Surrogate-model predictions

Within ML-DFT-HSE06, Mn on Hf's site next to Si on Hf's site in monoclinic HfO2 (space group P21/c) is found to have an E_b (energy released on pairing) for Mn_Hf²⁺ + Si_Hf⁺ -> (Mn_Hf-Si_Hf)³⁺ of 0.34 eV.
Within ML-estimated DFT-HSE06, Cl on C's site next to interstitial vanadium (V, which isn't a vacancy) in 4H-SiC (space group P63mc) (remark: shallow levels aren't counted) is found to have a (2+/+) level relative to the valence band maximum of 2.08 eV.